Approximate values from a learned model for real and hypothetical materials:

ML-r²SCAN run on Zr3Fe12Sn6N7 (I4/mmm) finished: spectral width of the indefinite-permittivity range = 0.000 eV
ML-r²SCAN run on CaY3S4 (Cmmm, orthorhombic) finished: spectral width of the indefinite-permittivity range = 0.000 eV
ML-r²SCAN run on YPd14Rh (P4/mmm, tetragonal) finished: spectral width of the indefinite-permittivity range = 0.000 eV
ML-r²SCAN run on GaHf3N2 (P63/mmc, hexagonal) finished: spectral width of the indefinite-permittivity range = 0.000 eV